Neural-network predictions for real and hypothetical materials (not simulated directly)

Mn2V3Cr8Si3Mo2 [Amm2] | ML-r²SCAN | imaginary part of the dielectric constant at a wavelength of 633 nm 34.6